Estimated by a model fitted to DFT

the NdPt$_2$(110) [Fd$\bar{3}$m]/Gd$_3$NbO$_7$(100) [Cmcm] interface was studied in estimated r²SCAN+rVV10 (remark: this method failed a lab check: work of separation), where its work of separation equals 2.2 J/m^2.
Within estimated r²SCAN+rVV10, the interface between Fe(110) and Al-terminated AlB$_2$(0001) (remark: this method has passed no lab check, and failed one on pairs that react) is found to have a work of separation of 4.4 J/m^2.
Within estimated r²SCAN+rVV10, the La$_2$O$_2$Se(0001) [P$\bar{3}$m1]/TiS$_3$(001) [P2$_1$/m] interface is found to have a work of separation of 0.5 J/m^2.
Within estimated r²SCAN+rVV10, the MoSi$_2$(101) [I4/mmm]/Lu(10$\bar{1}$0) [P6$_3$/mmc] interface is found to have a work of separation of 3.5 J/m^2.
Within estimated r²SCAN+rVV10, Cmce Ga(100) on Fm-3m Cs2TeBr6(111) (remark: this method failed a lab check: work of separation) is found to have a work of separation of 0.3 J/m^2.
Within estimated r²SCAN+rVV10, the GaN(110) [F$\bar{4}$3m]/Cu$_3$TaSe$_4$(110) [P$\bar{4}$3m] interface is found to have a work of separation of 0.9 J/m^2.
the ZrSi(001) [Cmcm]/MgAg(100) [Pm$\bar{3}$m] interface was studied in estimated r²SCAN+rVV10, where its work of separation equals 2 J/m^2.
Within estimated r²SCAN+rVV10, the YB$_{12}$(110) [Fm$\bar{3}$m]/CdF$_2$(110) [Fm$\bar{3}$m] interface (remark: this method failed a lab check: work of separation) is found to have a work of separation of 2.2 J/m^2.
Within estimated r²SCAN+rVV10, Pnma ZrGe(010) on Fm-3m LiF(100) (remark: this method failed a lab check: work of separation) is found to have a work of separation of 0.5 J/m^2.
the HfGe$_2$(010) [Cmcm]/TaNi$_2$(110) [I4/mmm] interface was studied in estimated r²SCAN+rVV10, where its work of separation equals 3.9 J/m^2.
Within estimated r²SCAN+rVV10, the ZrPtGe(101) [Pnma]/BaMoO$_3$(100) [Pm$\bar{3}$m] interface is found to have a work of separation of 2.2 J/m^2.
Pd(111) on AlN(10−10) (wurtzite structure) was studied in estimated r²SCAN+rVV10 (remark: this method failed its lab check), where its work of separation equals 2.7 J/m^2.
Within estimated r²SCAN+rVV10, the YbPd(111) [Pm$\bar{3}$m]/Bi$_2$Se$_3$(0001) [R$\bar{3}$m] interface (remark: this method failed a lab check: work of separation) is found to have a work of separation of 1.4 J/m^2.
the interface between NiAl(110) and B-terminated TiB$_2$(0001) was studied in estimated r²SCAN+rVV10 (remark: this method has passed no lab check, and failed one on pairs that react), where its work of separation equals 3.9 J/m^2.
the TiB$_2$(0001) [P6/mmm]/Cs(110) [Im$\bar{3}$m] interface was studied in estimated r²SCAN+rVV10, where its work of separation equals 1.3 J/m^2.
the AlB$_2$(0001) [P6/mmm]/SrSn(001) [Cmcm] interface was studied in estimated r²SCAN+rVV10, where its work of separation equals 1.4 J/m^2.
Within estimated r²SCAN+rVV10, the interface between Fe(110) and BeAl$_2$O$_4$(100) (remark: this method failed a lab check: a work of adhesion's change between two substrates) is found to have a work of separation of 1.8 J/m^2.
Within estimated r²SCAN+rVV10, the ZrTe(10$\bar{1}$1) [P$\bar{6}$m2]/Ca$_3$V$_2$O$_8$(100) [C2/m] interface (remark: this method failed a lab check: work of separation) is found to have a work of separation of 1.7 J/m^2.
Within estimated r²SCAN+rVV10, the Hf$_5$Si$_3$(0001) [P6$_3$/mcm]/HfRu(111) [Pm$\bar{3}$m] interface is found to have a work of separation of 5.5 J/m^2.
the LaSe(100) [Fm$\bar{3}$m]/Pd$_{13}$Te$_3$(100) [Fd$\bar{3}$m] interface was studied in estimated r²SCAN+rVV10, where its work of separation equals 2.4 J/m^2.
Within estimated r²SCAN+rVV10, the Mo$_2$GaC(10$\bar{1}$2) [P6$_3$/mmc]/Ti(10$\bar{1}$0) [P6$_3$/mmc] interface is found to have a work of separation of 5.6 J/m^2.
Within estimated r²SCAN+rVV10, P63/mmc VP(10-10) on Pnma CoB(110) is found to have a work of separation of 3.9 J/m^2.
the MgB$_2$(10$\bar{1}$1) [P6/mmm]/Ni$_3$P(100) [I$\bar{4}$] interface was studied in estimated r²SCAN+rVV10, where its work of separation equals 3 J/m^2.
Within estimated r²SCAN+rVV10, Fm-3m Co2MnAl(100) on Fm-3m NiSi2(111) is found to have a work of separation of 3.6 J/m^2.